{"compound": "CdSrS2", "space_group": "Pnma", "method": "ML-r2SCAN and r2SCAN+rVV10", "electronic permittivity": 5.37}